Neither calculated nor measured, every value below is a machine-learned model's estimate of what the named method would find. Some random noise has been added.

For a Ta–Bi defect pair (Ta_{i}–Bi_{O}) in C-type Sc2O3, we find the estimated HSE association energy (energy released on pairing) for neutral defects to be 3.5 eV.
Turning to the F interstitial at the platinum (fcc)/silicon(111) interface (remark: an idealized interface), the estimated r²SCAN bulk-to-interface transfer energy (dopant energy at the best interface site minus that in the semiconductor) amounts to -0.9 eV.
If you need the interstitial binding energy (relative to the existing neutral cluster and a distant neutral interstitial, positive if bound) for Cr at an interstitial site attached to a vacant site bordered by two Ga in substitutional positions in Si, estimated HSE gives 1.9 eV.
The estimated r2SCAN+rVV10 number for the relaxed separation work (lower of the values for leaving the impurity on the film or on the substrate) of copper(111) in contact with tantalum(V) nitride (011) across an interface containing an amount of O equivalent to 0.39 ML (remark: this method failed its lab check) is about 1.8 J/m².
Evaluating the interstitial trapping energy (energy before capture minus energy after, neutral charge states throughout) for the O interstitial bound to a vacancy with four Zn on neighbouring lattice sites in diamond cubic Si with estimated HSE gives about 1.2 eV.
Our estimated HSE estimate of the pairing energy (neutral pair from neutral constituents, positive means attraction) for phosphorus at the tungsten position next to an interstitial lithium atom in 2H-tungsten diselenide is about 1.4 eV.
The work of separation (relaxed, with the impurity staying on whichever surface gives the lower energy) for an overlayer of lead(111) on niobium monoboride (010) with 3.2 atoms/nm² of O at the buried interface (remark: not checked against measurements), according to estimated r²SCAN, is 1.57 J/m².
The estimated HSE prediction for the neutral-state binding energy of an extra vanadium atom on the monolayer immediately neighbouring Cl occupying one Se site in single-layer molybdenum diselenide is about 2.1 eV.
